Properties predicted by machine learning (not calculations).

Q: What does ML-r2SCAN with HSE06's shift give for amorphous Mo43Si30Sc27 oxynitride with 15% N (remark: a learned potential made the glass; this method failed a lab check)?
A: The estimated band gap energy by the Tauc method is 3.75 eV.